Q: What does ML-r²SCAN+rVV10 give for La2Os2O7 (No. 227)?
A: The largest atomic moment is 0.92 μB.

Task: estimate the ML-r²SCAN+rVV10 result for K2Ti2S9 (R3).
Answer: predicted least direct gap slope with log volume 0.75 eV

Task: estimate the ML-r2SCAN result for Li4Zn3Ga2 (P-1).
Answer: hydrostatic bulk modulus 48 GPa

Task: estimate the ML-r2SCAN result for Sc2HfMn3 (No. 164).
Answer: elastic constant (C44) 42.5 GPa

Task: estimate the ML-r²SCAN+rVV10 result for P4/nmm CuMnAs(001) on a Pm-3m TmTl(110) substrate.
Answer: shortest distance across 2.68 Å

Task: estimate the ML-r2SCAN result for ordered Y2Ge0.5Sn0.5S (No. 119).
Answer: Young's modulus 118 GPa

Q: What does ML-r²SCAN shifted to the HSE06 gap give for Li2LaReN4 (No. 31)?
A: The birefringence at 589 nm is 0.106.

Q: What does ML-r2SCAN give for Hf8Zr2Nb6Ga9Co4 (No. 1)?
A: The interband ε2 (1.5 eV) is 28.9.

Task: estimate the ML-r²SCAN+rVV10 result for Ag2MnSiTeSe3 (Cm).
Answer: predicted band gap with spin-orbit coupling 1.01 eV

Q: What does ML-r²SCAN with HSE06 band edges give for a substitutional As impurity at the S site (As_{S}) in DyPS4 (No. 142) (in the growth that favours it most) (remark: further charges may be stable)?
A: The formation energy with Fermi level at valence band top (charge -1) is 3.47 eV.

Task: estimate the ML-r²SCAN+U result for barium cobalt tantalate (Ba3CoTa2O9) (No. 164).
Answer: distance to the next conduction band of its spin 0.21 eV

Q: What does ML-r2SCAN give for Ba2MgB2S6 (No. 12)?
A: The elastic constant (C11) is 100 GPa.

Task: estimate the ML-r2SCAN result for LaY20Ni2Ag4 (No. 162).
Answer: resistivity times mean free path 43.9 ×10⁻¹⁶ Ω m²

Task: estimate the ML-r2SCAN result for Sc3Se2 (No. 139).
Answer: cohesive energy 4.80 eV/atom

Q: What does ML-r²SCAN+rVV10 shifted to the HSE06 gap give for NaLiIn2Cl8 (I-4)?
A: The efficiency of an ideal solar cell 0.5 μm thick by direct absorption is 0.0 %.

Q: What does ML-r2SCAN give for Ca8La7ThSi16 (No. 123)?
A: The transverse sound speed is 3.23 km/s.